Predictions of a model fitted to DFT (not simulated directly)

[ML-r2SCAN] Zn3Mn/HfO2 stack (remark: a learned potential made the glass; this method failed a lab check): effective work function of the metal on the dielectric = 3.73 eV
[ML-r2SCAN] largely disordered Al3Mo on amorphous Al2O3 (remark: a learned potential made the glass; this method failed a lab check): effective work function of the metal on the dielectric = 3.73 eV
[ML-r2SCAN] Rh3Ir/SiO2 stack (remark: a learned potential made the glass; this method failed a lab check): effective work function of the metal on the dielectric = 4.66 eV
[ML-r2SCAN] largely disordered Sr3Al/ZrO2 stack (remark: a learned potential made the glass; this method failed a lab check): effective work function of the metal on the dielectric = 3.50 eV